According to ML-r2SCAN+U, CuSO4 in C2/c has a Young's modulus of 47.3 GPa.
At the ML-r2SCAN+U shifted to the HSE06 gap level, Sm2Mn2TeSe3O12F2 in P1 shows a direct absorption at 589 nm of 0.0 per μm.